Learned estimates of DFT results for materials that may not exist (not simulated directly):

ML-r2SCAN+rVV10 run on monoclinic Cs2IrICl5 (P2/m) finished: electron mass (along c) = 5 m_e
ML-r2SCAN+rVV10 with HSE06 band edges run on cubic MgCd7Te8 (F-43m), aluminum incorporated on the magnesium sublattice, at the chemical potential limit most favorable to the defect (remark: further charges may be stable) finished: formation energy with Fermi level at valence band top (charge 0) = 0.8 eV
ML-r2SCAN run on Ca2MnIr5Si2 (P42nm) finished: reflectance (450 nm) = 50 %
ML-r2SCAN run on CuCrGaSe3 (Cm) finished: vibrational free energy (298 K) = -29 meV/atom
ML-r2SCAN with HSE06 band edges run on orthorhombic Bi2Gd4O9 (Pbam), nickel incorporated on the bismuth sublattice, at the chemical potential limit most favorable to the defect (remark: further charges may be stable) finished: formation energy with Fermi level at valence band top (charge 0) = 2.0 eV
ML-r2SCAN run on monoclinic W4MnV2 (C2/m) finished: largest atomic moment = 2.7 μB
ML-r2SCAN+rVV10 run on orthorhombic Cu3Ge3Te8Au (Aea2) finished: interband ε2 (3 eV) = 10
ML-r2SCAN run on triclinic V2Cr13 (P-1) (remark: probably metallic, and in good metals electrons carry most of the heat) finished: minimum lattice thermal conductivity = 1.3 W/(m K)
ML-r2SCAN run on monoclinic YSnF7 (P21/c) finished: longitudinal sound speed = 4.9 km/s
ML-r2SCAN run on trigonal CaGaGeH (P3m1), T = 300 K finished: isochoric heat capacity = 1.8 MJ/(m³ K)
ML-r2SCAN run on cubic LiPtGe2 (Fm-3m) finished: absorption of a small sphere in water (400 to 700 nm) = 15 μm²/μm³
ML-r2SCAN run on orthorhombic NaLaSiO4 (Pnma) finished: predicted least direct gap = 5.0 eV